Estimates, from a fitted model

Columns: ML-estimated temperature of fusion [K]; ML-estimated linear coefficient of thermal expansion [ppm/°C]; ML-estimated formation enthalpy per atom [eV/atom]; ML-estimated shear modulus [gigapascals]
Zn(ClO3)2: 466 35 -0.42 13
Yb2Cl: 1238 26 -1.4 19
LaMn3: 1314 14 -0.08 33
CoGa2S4: 1382 11 -0.8 24
HoMgBr5: 913 24 -2.0 10
Cd2Ge: 711 18 0.01 26
Cu0.2Ru0.8: 1963 8 0.06 140
GdO2: 2426 11 -3.3 65
TlZr2: 1859 10 -0.29 50
F13Gd: 240 28 -1.2 6.2
Al0.1Ga0.9N: 2146 4.2 -0.8 110
ZnW6O13: 1793 5.3 -2.0 80
Ho1.98Ca0.02O3: 2663 8 -3.9 67
ZrCaAg2F8: 975 19 -3.1 22
Co3Ni2GeAs2O12: 1557 10 -1.5 55
Lu26Os8In9: 1617 10 -0.52 42
BaGe2O5: 1551 10 -2.4 46
Fe3Si7: 1559 9 -0.32 120
TaInGa: 1398 10 -0.11 66
Ba1.764H2.529I0.8Cl0.2: 1084 21 -1.1 17
P4/mbm Nb3In2: 1766 9 -0.10 69
CaGa5: 802 18 -0.30 27
Zn5O2: 932 16 -0.79 31
Fm-3m VNi0.0522C0.8178: 2450 8 -0.55 160